an ML model of a dielectric-dependent hybrid + spin-orbit coupling predicts that Ca0.5Pb0.5SnO3/La0.5Y0.5Al0.75Sc0.25O3 on LaScO3(001) (remark: this method failed a lab check) has a VBO (Ca0.5Pb0.5SnO3 − La0.5Y0.5Al0.75Sc0.25O3) of 0.69 eV.

an ML model of a dielectric-dependent hybrid + spin-orbit coupling gives β-Al1.25In0.5Ga0.25O3/β-Ga2O3 on β-Al0.25In0.5Ga1.25O3(001) (remark: this method failed a lab check) a VBO (β-Al1.25In0.5Ga0.25O3 − β-Ga2O3) of -0.22 eV.

an ML model of a dielectric-dependent hybrid + spin-orbit coupling gives a β-(AlxGa1−x)2O3 (x = 0.375)/β-AlGaO3 heterostructure, strained to β-AlIn0.25Ga0.75O3 (−201) (remark: this method failed a lab check) a VBO (β-Al0.75Ga1.25O3 − β-AlGaO3) of 0.07 eV.

an ML model of a dielectric-dependent hybrid + spin-orbit coupling gives a SrxCa1−xSnO3 (x = 0.5)/SrxPb1−xHfO3 (x = 0.5) heterostructure, strained to KTaO3 (001) (remark: this method failed a lab check) a VBO (Sr0.5Ca0.5SnO3 − Sr0.5Pb0.5HfO3) of -1.50 eV.

an ML model of a dielectric-dependent hybrid + spin-orbit coupling gives a β-(InxGa1−x)2O3 (x = 0.25)/β-(AlxGa1−x)2O3 (x = 0.75) heterostructure, strained to β-Ga2O3 (001) (remark: this method failed a lab check) a VBO (β-In0.5Ga1.5O3 − β-Al1.5Ga0.5O3) of 0.42 eV.

an ML model of a dielectric-dependent hybrid + spin-orbit coupling predicts that a SrHfxTi1−xO3 (x = 0.5)/AgNbO3 heterostructure, strained to SrTiO3 (001) (remark: this method failed a lab check) has a VBO (SrHf0.5Ti0.5O3 − AgNbO3) of -1.07 eV.

an ML model of a dielectric-dependent hybrid + spin-orbit coupling gives a KSbO3/SrZrO3 heterostructure, strained to KTaO3 (001) (remark: this method failed a lab check) a VBO (KSbO3 − SrZrO3) of -0.03 eV.

an ML model of a dielectric-dependent hybrid + spin-orbit coupling predicts that a Ba0.5Sr0.5Zr0.5Hf0.5O3/SrZrxTi1−xO3 (x = 0.75) heterostructure, strained to PbSn0.75Ti0.25O3 (001) (remark: this method failed a lab check) has a VBO (Ba0.5Sr0.5Zr0.5Hf0.5O3 − SrZr0.75Ti0.25O3) of -0.16 eV.

an ML model of a dielectric-dependent hybrid + spin-orbit coupling predicts that β-Al1.25Ga0.75O3/β-Al1.5In0.5O3 on β-In0.5Ga1.5O3(−201) (remark: this method failed a lab check) has a VBO (β-Al1.25Ga0.75O3 − β-Al1.5In0.5O3) of -0.03 eV.

an ML model of a dielectric-dependent hybrid + spin-orbit coupling predicts that PbTiO3/Na0.5Ag0.5SbO3 on BaSnO3(001) (remark: this method failed a lab check) has a VBO (PbTiO3 − Na0.5Ag0.5SbO3) of 0.53 eV.

an ML model of a dielectric-dependent hybrid + spin-orbit coupling gives a BaxPb1−xTiO3 (x = 0.5)/KNbO3 heterostructure, strained to PbSnO3 (001) (remark: this method failed a lab check) a VBO (Ba0.5Pb0.5TiO3 − KNbO3) of 0.47 eV.

an ML model of a dielectric-dependent hybrid + spin-orbit coupling gives an AgTaO3/SrxPb1−xTiO3 (x = 0.5) heterostructure, strained to BaSnO3 (001) (remark: this method failed a lab check) a VBO (AgTaO3 − Sr0.5Pb0.5TiO3) of -0.31 eV.